# Surrogate-model predictions for materials that may not exist

At the ML-r2SCAN level, apatite-type NaSr₃Y(PO₄)₃F (No. 147) shows a CBM effective mass of 0.53 m0. According to ML-r2SCAN with HSE06 band edges, CoSi₂ in contact with ZnO(000-1) (remark: this method failed a lab check) has an E_c − E_F at the interface of -0.02 eV. At the ML-HSE06 level, monoclinic Mo1 N4 S1 (No. 11) shows an estimated band-gap energy of 1.14 eV. According to ML-r2SCAN with HSE06 band edges, a Ba atom occupying a K lattice site in monoclinic K2 O3 Zr1 (No. 12) (in the growth that favours it most) (remark: further charges may be stable) has a formation energy (E_F = E_g/2) of -0.83 eV. At the ML-r2SCAN+rVV10 level, monoclinic C₁₁H₁₀O₅ (No. 4) (remark: without LO-TO splitting) shows a highest Γ-point phonon frequency of 3278 cm-1. According to ML-r2SCAN+U, monoclinic Mg1 O3 Ti1 (No. 12) (at 300 K) has a κ_lat without phonon-isotope scattering of 12.5 W/mK. At the ML-HSE06 level, rhombohedral F6 Ga1 Hg3 (No. 166) shows an estimated band-gap energy of 2.58 eV. At the ML-HSE06 + SOC level, the junction between In₀.₀₆₂₅Al₀.₇₅Ga₀.₁₈₇₅Sb and AlSb on a (110) InAs substrate (remark: this method failed a lab check) shows a CBM of the second layer relative to the first layer of -0.01 eV. According to ML-HSE06, Ti vacancy in Sc2Ti2SiO9 (C2/m) (remark: further charges may be stable) has a (+/0) donor level above the valence band of 1.47 eV. At the ML-HSE06 + SOC level, the junction between In₀.₄₃₇₅Ga₀.₅₆₂₅P₀.₃₁₂₅Sb₀.₆₈₇₅ and AlAs₀.₀₆₂₅Sb₀.₉₃₇₅ on a (001) GaSb substrate (remark: this method failed a lab check) shows a VBM of the first layer relative to the second layer of 0.30 eV. At the ML-r2SCAN level, trigonal Ge4 In1 N7 Pb1 (No. 159) shows a mean κ_lat at 300 K with no phonon–isotope scattering (r2SCAN phonon BTE) of 4.6 W/mK. At the ML-r2SCAN with HSE06 band edges level, a Ca atom occupying a Sr lattice site in orthorhombic Bi2 O9 Sr1 Ta2 (No. 36) (in the growth that favours it most) (remark: further charges may be stable) shows a formation energy (E_F = E_g/2) of 0.04 eV. According to ML-PBEsol, the hexagonal In1 La1 Pd2(10-16) surface (No. 194) has a work function φ of 3.38 eV. At the ML-HSE06 level, amorphous Si86Sr8Al6 oxynitride with 33% N (remark: a learned potential made the glass) shows an estimated E_g including tail states of 4.53 eV. According to ML-r2SCAN, the rhombohedral Al1 C1 La1 O1(01-12) surface (No. 166) has a valence band maximum below the vacuum level of 3.07 eV. At the ML-r2SCAN level, the cubic Au1 Cu3 Hf1 La1(100) surface (No. 216) shows a work function φ of 3.54 eV. According to an ML model of a dielectric-dependent hybrid + SOC, Ba0.5Pb0.5Hf0.75Sn0.25O3/Ba0.5Ca0.5TiO3 on BaTiO3(001) (remark: this method failed a lab check) has a CBM of the second layer relative to the first layer of -1.00 eV. At the ML-HSE06 level, Y8Ni5Ag2Te4Se10 (P4mm) shows an estimated band-gap energy of 0.00 eV. At the ML-r2SCAN on a learned potential's paths level, Si migration by the vacancy mechanism in PmScSiO5 (Pbca) (charge: 1, path: the easiest) shows a migration energy of 2.42 eV. At the ML-r2SCAN+rVV10 with HSE06 band edges level, a Tb atom occupying a Cd lattice site in tetragonal ordered Mg₀.₄Cd₀.₆Se (No. 119) (remark: further charges may be stable; 4f levels left out) shows a (+/0) donor level above the valence band of 2.22 eV. At the ML-r2SCAN+rVV10 with HSE06 band edges level, Tl on Te's site in BaSc2Te4 (Pnma) (in the growth that favours it most) (remark: further charges may be stable) shows a formation energy (E_F = E_g/2) of 1.72 eV. At the ML model of the study of a defect (r2SCAN, against HSE06's band edges) level, Mg at an interstitial site in triclinic Ag3 Cu3 P2 S8 (No. 1) (remark: further charges may be stable) shows an E_form (mid-gap Fermi level, growth conditions favoring the defect) of 3.26 eV. According to ML-HSE06, monoclinic Br6 K3 Na2 Tl1 (No. 12) has an estimated band-gap energy of 4.45 eV. At the ML-r2SCAN level, cubic Bi1 Ho1 O6 Ra2 (No. 225) (remark: without LO-TO splitting) shows a highest Γ-point phonon frequency of 688 cm-1.